Surrogate-model predictions for possibly hypothetical materials

At the ML-DFT-r2SCAN level, the (11-21) surface of B2CaCo3 in No. 191 shows a ΔE_ads(HCOO) at the r²SCAN level of -3.36 eV.
According to ML-RPBE, the (0001) surface of Al8LaSr3 in No. 156 has a DFT-RPBE adsorption energy E_ads of H of -0.31 eV.
According to an ML model of the study of adsorption in HSE06+D4 (starting from r2SCAN+rVV10's structures), the (010) surface of Cs2Cu2Te4Zr in No. 21 has an E_ads(H) from HSE06+D4 of 1.19 eV.
According to ML-DFT-r2SCAN, the (110) surface of BaCuSn3 in No. 107 has an E_ad of O using r²SCAN of -0.23 eV.
At the ML-BEEF-vdW, on RPBE's structures level, the (201) surface of AsCoLaN in No. 129 shows a BEEF-vdW-computed energy of adsorption for COOH of -1.31 eV.
At the ML-RPBE level, the (121) surface of Ge5Zr6 in No. 72 shows a DFT-RPBE adsorption energy E_ads of H of -0.93 eV.
At the ML-RPBE level, the (010) surface of B3FeNb in No. 63 shows a DFT-RPBE adsorption energy E_ads of N of -0.36 eV.
At the ML model of the study of adsorption in HSE06+D4 (starting from r2SCAN+rVV10's structures) level, the (010) surface of Ti4MoCN4 in Cmce shows an adsorption energy E_ads of CO calculated using HSE06 with the D4 dispersion correction of -1.18 eV.
According to ML-DFT-r2SCAN, the (211) surface of BTi2 in No. 140 has an E_ad of C using r²SCAN of 0.22 eV.
At the ML-RPBE level, the (102) surface of LaSi6Zr in No. 123 shows a DFT-RPBE adsorption energy E_ads of H of -0.28 eV.
According to ML-DFT-r2SCAN, the (001) surface of AgF2Zr in No. 59 has a ΔE_ads(OH) at the r²SCAN level of -0.92 eV.
At the ML-RPBE level, the (001) surface of Ag3La2Y in No. 12 shows an adsorption energy of OH calculated with the RPBE functional of -2.04 eV.
At the ML-BEEF-vdW, on RPBE's structures level, the (110) surface of AgLa2Pd in No. 38 shows a BEEF-vdW-computed energy of adsorption for OH of -2.03 eV.
According to an ML model of the study of adsorption in HSE06 (starting from r2SCAN's structures), the (001) surface of B5Sc2Ti in No. 63 has a hybrid-DFT (HSE06) adsorption energy for *Cl of -3.02 eV.
According to an ML model of the study of adsorption in HSE06+D4 (starting from r2SCAN's structures), the (010) surface of B6V5 in No. 65 has an adsorption energy E_ads of CO calculated using HSE06 with the D4 dispersion correction of -3.26 eV.
According to an ML model of the study of adsorption in HSE06+D4 (starting from r2SCAN's structures), the (10-10) surface of ordered RbGa0.5Al0.5O2 in No. 164 has an adsorption energy E_ads of CO calculated using HSE06 with the D4 dispersion correction of -0.67 eV.
According to an ML model of the study of adsorption in HSE06+D4 (starting from r2SCAN's structures), the (112) surface of Ge2LuNi2 in No. 139 has an E_ads(H) from HSE06+D4 of -0.45 eV.
At the ML model of the study of adsorption in HSE06 (starting from r2SCAN+rVV10's structures) level, the (10-17) surface of SnTe2 in No. 166 shows a hybrid-DFT (HSE06) adsorption energy for *H of 0.08 eV.
According to an ML model of the study of adsorption in HSE06 (starting from r2SCAN's structures), the (100) surface of Cr2N in No. 141 has a hybrid-DFT (HSE06) adsorption energy for *O of -0.96 eV.
At the ML-RPBE level, the (310) surface of BiS5Sb2 in No. 5 shows an adsorption energy of CO calculated with the RPBE functional of -0.07 eV.
At the ML-RPBE level, the (11-21) surface of NbZnGe in P-62m shows an adsorption energy of CO calculated with the RPBE functional of -1.56 eV.
According to ML-RPBE, the (100) surface of C2NiSc in No. 38 has an adsorption energy of OH calculated with the RPBE functional of -1.98 eV.
According to ML-BEEF-vdW, on RPBE's structures, the (100) surface of Sc3S4 in I-43d has a BEEF-vdW nitrogen adsorption energy E_ads of -1.08 eV.
At the ML model of the study of adsorption in HSE06 (starting from r2SCAN's structures) level, the (10-11) surface of ZnIn2O4 in P-6m2 shows an energy of adsorption of OH from the Heyd–Scuseria–Ernzerhof (HSE06) functional of 1.37 eV.
According to ML-RPBE, the (111) surface of Au3CoGa8 in No. 221 has a DFT-RPBE adsorption energy E_ads of O of 0.44 eV.
According to ML-RPBE, the (114) surface of MgNi2Si3 in No. 139 has an adsorption energy of CO calculated with the RPBE functional of -1.09 eV.
According to ML-DFT-r2SCAN, the (100) surface of Rb9Na2Pb12Au in P-4 has a ΔE_ads(OOH) at the r²SCAN level of 2.52 eV.
According to an ML model of the study of adsorption in HSE06+D4 (starting from r2SCAN's structures), the (100) surface of Cs4AmO5 in I4 has an adsorption energy E_ads of CO calculated using HSE06 with the D4 dispersion correction of -1.01 eV.
According to ML-BEEF-vdW, on RPBE's structures, the (010) surface of GeTe3Y4 in No. 65 has a BEEF-vdW hydrogen adsorption energy E_ads of 0.11 eV.
At the ML model of the study of adsorption in HSE06+D4 (starting from r2SCAN's structures) level, the (110) surface of Hf2FeB2 in P4/mbm shows an E_ads(O) from HSE06+D4 of -2.93 eV.
According to an ML model of the study of adsorption in HSE06+D4 (starting from r2SCAN's structures), the (111) surface of RuGa3Sn8 in Pm-3m has an adsorption energy E_ads of CH3 calculated using HSE06 with the D4 dispersion correction of 0.70 eV.
According to an ML model of the study of adsorption in HSE06+D4 (starting from r2SCAN+rVV10's structures), the (010) surface of B2Cu2IrRh in No. 9 has an E_ads(S) from HSE06+D4 of -1.89 eV.